1. Sc2Mo3O12 (Ia-3d): ML-DFT (r2SCAN) energy difference between the first and second conduction bands 0.03 eV
2. C12H13N3 (P-1): ML-r2SCAN+rVV10 energy difference between the first and second conduction bands 0.08 eV
3. ordered Cs1.5Rb0.5NaAs (P3m1): ML-r2SCAN+rVV10 energy difference between the first and second conduction bands 1.47 eV
4. C18H26K2Se2O4S4 (P-1): ML-r2SCAN+rVV10 energy difference between the first and second conduction bands 0.09 eV
5. SrTiGeO5 (C2/c): ML-DFT (r2SCAN) energy difference between the first and second conduction bands 0.19 eV
6. Nd6SeSO7 (P2/m): ML-DFT (r2SCAN) energy difference between the first and second conduction bands 0.29 eV
7. Cs2NaGaSb2 (Ibam): ML-r2SCAN+rVV10 energy difference between the first and second conduction bands 0.24 eV
8. RbZn2(HPO4)(PO4) (P-1): ML-DFT (r2SCAN) energy difference between the first and second conduction bands 1.84 eV
9. K6Al2Se3S14 (P1): ML-DFT (r2SCAN) energy difference between the first and second conduction bands 0.09 eV
10. P4H14N2O6S2Zn (C2/c): ML-r2SCAN+rVV10 energy difference between the first and second conduction bands 0.07 eV
11. YSeCl (Pmmn): ML-r2SCAN+rVV10 energy difference between the first and second conduction bands 0.02 eV
12. La2H4Se (R-3m): ML-DFT (r2SCAN) energy difference between the first and second conduction bands 0.30 eV
13. CsRb2GaO3 (C2/m): ML-r2SCAN+rVV10 energy difference between the first and second conduction bands 1.69 eV
14. La4Si2XeBr6 (Cc): ML-r2SCAN+rVV10 energy difference between the first and second conduction bands 0.11 eV
15. Ag2ZrO2S (C2/m): ML-DFT (r2SCAN) energy difference between the first and second conduction bands 0.85 eV
16. Rb2PoBr2Cl4 (I4/mmm): ML-r2SCAN+rVV10 energy difference between the first and second conduction bands 0.77 eV
17. C16H15N3O3S (P-1): ML-r2SCAN+rVV10 energy difference between the first and second conduction bands 0.08 eV
18. Ge6H8N4O6Se2 (C2/c): ML-r2SCAN+rVV10 energy difference between the first and second conduction bands 0.54 eV
19. CaRhF6 (R-3): ML-DFT (r2SCAN) energy difference between the first and second conduction bands 3.41 eV
20. SrSmAgSe3 (P2_1/m): ML-r2SCAN+rVV10 energy difference between the first and second conduction bands 0.47 eV
21. C10H5F3N4S (P-1): ML-r2SCAN+rVV10 energy difference between the first and second conduction bands 0.18 eV
22. ordered NaI0.25Br0.75 (Cmmm): ML-r2SCAN+rVV10 energy difference between the first and second conduction bands 1.46 eV
23. InGeNbO6 (P-3): ML-DFT (r2SCAN) energy difference between the first and second conduction bands 0.29 eV
24. C4H2CsN3O4 (P2_1/c): ML-r2SCAN+rVV10 energy difference between the first and second conduction bands 0.00 eV